1. PdCu/Si(110) interface, with Pt segregation: ML-r2SCAN with HSE06 band edges (remark: this method failed a lab check) ΦBn 0.67 eV